Crystal & Space group & Case & Theory & Energy of formation [eV] \\
\hline
D8m V5Si3 & - & neutral vanadium vacancy defect, V-rich growth conditions & ML-r2SCAN meta-GGA & 2.7 \\
Y2RhOs3Si4 & #115 & neutral Y vacancy defect, Y-rich growth conditions & ML-r2SCAN meta-GGA & 5.1 \\